Machine-learning estimates, not calculations

formula, system, functional, result
α-Al2O3, single Si atom replacing Al and the W_Al substitutional defect on neighbouring sites, estimated HSE06, Fermi-level-dependent binding energy at the conduction band's bottom 0.33 eV
monoclinic ZrO2, Ba_Zr-Ti_Zr pair, surrogate HSE06, stabilization energy of the pair in Ba_Zr(0) + Ti_Zr(0) → Ba_Zr–Ti_Zr(0) 1.01 eV